These calculated values have been blurred a little, so none is exact

1. Ir (space group Fm-3m), migration of interstitial nitrogen, fcc: approximate r2SCAN energy barrier for diffusion (excluding formation) (in all three dimensions) 2.11 eV
2. Ga2O3 (space group C2/m), La migration by the interstitial mechanism, β-phase, charge +3: approximate r2SCAN (remark: r2SCAN's barrier changed by +0.32 eV from the smaller supercell to the larger, so it may not be converged in the cell's size; In r2SCAN a form with the displaced host atom further from the guest, or the host further rearranged, lies up to 0.8 eV below the lowest compact form; The r2SCAN search in 90 sites also met a path whose top is at only about 1.1 eV) migration enthalpy (along [0 1 0]) 1.89 eV
3. β-Si3N4 (space group P63/m), Al on Si's site next to Al on Si's site: approximate HSE06 transition level above valence band (-1/-2) 1.74 eV
4. wurtzite GaN, nearest-neighbor pair of a Mn_Ga substitution and As at a N site: approximate HSE06 pair binding energy for a Fermi level at the valence band's top 0.7 eV
5. GaP, vacancy-assisted Zn on Ga sites (with V_Ga) in the -4 charge state, zinc-blende: approximate HSE06 (remark: The guest and the vacancy have formal charges of one sign, so they may repel, and be kept together only by the definition) migration barrier (in all three dimensions) 2.1 eV
6. bulk hexagonal BN, first-neighbour pair formed by the Be-on-B substitution and O occupying one N site: approximate HSE06 (remark: at or just beyond a band edge in HSE06) transition level above valence band (0/-1) 5.97 eV
7. YOF (space group R-3m), interstitial boron diffusion, rhombohedral, charge +3: approximate r2SCAN (remark: In r2SCAN a form with the displaced host atom further from the guest, or the host further rearranged, lies up to 0.2 eV below the lowest compact form; In r2SCAN the search met a form with two or more host atoms on other elements' sites, 1.2 eV under the path's top) diffusion barrier (within the (0 0 1) plane) 0.69 eV
8. 4H-SiC, vanadium replacing Si adjacent to S replacing C: approximate HSE06 binding energy for S_C²⁺ + vanadium_Si¹⁻ ⇌ (S_C-vanadium_Si)¹⁺ (isolated defects minus complex) 2.36 eV
9. HfO2 (space group Pca21), complex of substitutional Sr on the Hf site and N occupying one O site at nearest-neighbour separation: approximate HSE06 (remark: the host may rearrange around N_O–Sr_Hf(+5); N_O–Sr_Hf(+5) may not be converged; the host may rearrange around N_O(+5); N_O(+5) may not be converged) binding energy (attraction positive) for N_O(+5) + Sr_Hf(0) → N_O–Sr_Hf(+5) 2.14 eV
10. AlAs, 0 state of the W interstitial, zinc-blende: approximate r2SCAN (remark: At the highest saddle the closed shell isn't the lowest electronic state; If the spin changes on the way, to 2 unpaired electrons, the barrier in r2SCAN could be as low as 2.65 eV) migration barrier (in all three dimensions) 2.79 eV
11. monoclinic ZrO2, one Al atom in place of a host Zr atom and N occupying one O site on neighbouring sites: approximate HSE06 (remark: Al_Zr–N_O(+6) has rearranged away from the named sites; Al_Zr–N_O(+6) may not be converged; the host may rearrange around Al_Zr(+1)) binding energy (positive if they attract) (Al_Zr(+1) + N_O(+5) → Al_Zr–N_O(+6)) 3.3 eV
12. orthorhombic Si2N2O, vacancy on the Si site: approximate HSE06 (remark: the host may rearrange around v_Si(-2); v_Si can rearrange into a lower defect) 0/-2 thermodynamic level below the CBM 4.01 eV
13. zinc-blende ZnSe, Cl on the Se sublattice with a vacancy left by a missing Se atom as its nearest neighbour: approximate HSE06 (remark: the host may rearrange around Cl_Se–v_Se(0)) neutral-state association energy 0.87 eV
14. Ni (space group Fm-3m), Ge_Ni + V_Ni complex, fcc: approximate r2SCAN rate-limiting migration barrier (in all three dimensions) 1.51 eV
15. Hf0.5Zr0.5O2 in hafnia's polar orthorhombic form, with Hf and Zr in alternate (001) planes, Ta on Hf's site next to interstitial O: approximate HSE06 pair binding energy at total charge +1 -0.03 eV
16. germanium, B_Ge-V_Ge pair, q = -1: approximate r2SCAN (remark: At the lowest form or the saddle a carrier is only weakly bound, and spreads over much of the supercell) long-range migration barrier (in all three dimensions) 2.24 eV
17. wurtzite AlN, substitutional B on the Al sublattice next to O at a N site: approximate HSE06 complex binding energy, B_Al(0) + O_N(-1) → B_Al–O_N(-1) 0.98 eV
18. TaC (space group Fm-3m), interstitial H atom, rock-salt: approximate r2SCAN migration barrier (in all three dimensions) 0.16 eV
19. LaAlO3 (space group R-3c), C migration by the interstitial mechanism, rhombohedral, charge +4: approximate HSE06 energy barrier for diffusion (excluding formation) (within the (0 0 1) plane) 1.81 eV
20. C (space group Fd-3m), S at a site normally held by C and one As atom in place of a host C atom on neighbouring sites: approximate HSE06 (remark: As_C–S_C(-1) has rearranged away from the named sites; the host may rearrange around As_C–S_C(-1)) energy lowering upon pairing, As_C(0) + S_C(-1) → As_C–S_C(-1) 4.91 eV
21. cubic GaSb, nearest-neighbor pair of a Ga_Sb substitution and substitutional Ga on the Sb sublattice: approximate HSE06 ε(-2/-3) referenced to the valence band edge 0.82 eV
22. bixbyite Sc2O3, vacancy left by a missing O atom in the first coordination shell of Zr occupying one Sc site: approximate HSE06 energy of the +2/+1 transition above the valence band top 3.34 eV
23. rock-salt MgO, first-neighbour pair formed by a single H interstitial and substitutional N on the O site: approximate HSE06 energy gain upon N_O(0) + H_i(+1) → N_O–H_i(+1) 0.43 eV
24. theta-Al2O3 (space group C2/m), nearest-neighbor pair of a N_O substitution and Ga at an Al site: approximate HSE06 energy released by the reaction Ga_Al(0) + N_O(-1) → Ga_Al–N_O(-1) 0.12 eV
25. 2H-WS2, H_i interstitial beside a V_S vacancy: approximate HSE06 binding energy associated with v_S(0) + H_i(0) → v_S–H_i(0) 2.17 eV
26. zircon (ZrSiO4), F on the O sublattice paired with a single Si vacancy at nearest-neighbour distance: approximate HSE06 (remark: F_O–v_Si can rearrange into a lower defect) 0/-3 level, VBM-referenced 2.49 eV
27. diamond cubic Si (space group Fd-3m), nearest-neighbor pair of substitutional N on the Si sublattice and a B_Si substitution: approximate HSE06 binding energy (positive if they attract) (Fermi level at the valence band's top) 0.49 eV
28. In0.5Ga0.5As, with In and Ga in alternate (001) planes (the real alloy is mostly random), interstitial K atoms in charge state +1: approximate r2SCAN long-range migration barrier (in all three dimensions) 0.95 eV
29. rutile SnO2, Ga occupying one Sn site adjacent to one Zn atom in place of a host Sn atom: approximate HSE06 (remark: the host may rearrange around Ga_Sn–Zn_Sn(0); the host may rearrange around Ga_Sn–Zn_Sn(-1)) transition level for 0/-1 relative to the VBM 1.28 eV
30. zincite (ZnO), substitutional Li on the Zn sublattice paired with a H atom at an interstitial site: approximate HSE06 (remark: Li_Zn probably holds its hole too weakly here) binding energy when E_F lies at the conduction band's bottom 1.41 eV
31. cubic GaAs, C on As's site next to Mg on Ga's site: approximate HSE06 association energy for C_As(-1) + Mg_Ga(-1) → C_As–Mg_Ga(-2) 0.19 eV
32. α-quartz GeO2 (space group P3121), Al_Ge-N_O pair: approximate HSE06 -1/-2 level, VBM-referenced 3.9 eV